| Formula | Method | Remark | E_c − E_F at the interface [eV] |
|---|---|---|---|
| cubic BaMoO3(100)/hexagonal CuScO2(11-20) interface, lattice match 2 | ML-r2SCAN+rVV10 with HSE06 band edges | this method failed a lab check | 1.7 |